Surrogate-model predictions

With estimated r2SCAN+rVV10, we obtain for tetragonal InGaSb2(001) [zincblende (100)] on a cubic GaSb(110) substrate an ideal work of separation of 0.71 J m-2.

With estimated r2SCAN+rVV10, we obtain for cubic Lu2Ti2O7(110) on a CaFe2O4-type SrY2O4(001) substrate an ideal work of separation of 1.48 J m-2.

Calculations on cementite-type Cr3C(010) on a tetragonal Sr2TiO4(110) substrate with estimated r2SCAN+rVV10 (remark: this method failed a lab check: work of separation) yield an ideal work of separation of 2.28 J m-2.

With estimated r2SCAN+rVV10, we obtain for cubic Laves phase PrPt2(110) on a cubic TaN(100) substrate an ideal work of separation of 2.36 J m-2.

With estimated r2SCAN+rVV10, we obtain for Cmcm TlI(010) on Pnma Ca2GeO4(010) an ideal work of separation of 0.61 J m-2.

With estimated r2SCAN+rVV10, we obtain for orthorhombic TlF3(010) on a tetragonal YPO4(110) substrate an ideal work of separation of 1.12 J m-2.

With estimated r2SCAN+rVV10, we obtain for rhombohedral MoB2(10-11) on a hexagonal Nb3Se4(11-20) substrate an ideal work of separation of 1.92 J m-2.

With estimated r2SCAN+rVV10, we obtain for tetragonal CuMnAs(001) on a trigonal PtSe2(0001) substrate an ideal work of separation of 1.4 J m-2.

Calculations on tetragonal LaOBr(001) on a rhombohedral InSe(0001) substrate with estimated r2SCAN+rVV10 yield an ideal work of separation of 0.17 J m-2.

Calculations on trigonal Ti3O(0001) on a hexagonal Cr2AlC(0001) substrate with estimated r2SCAN+rVV10 yield an ideal work of separation of 5.82 J m-2.

With estimated r2SCAN+rVV10, we obtain for hexagonal Si3N4(0001) on a cubic ZnS(111)B substrate an ideal work of separation of 1.85 J m-2.

Calculations on orthorhombic ScGe(111) on a hexagonal Ta2GaC(0001) substrate with estimated r2SCAN+rVV10 yield an ideal work of separation of 3.71 J m-2.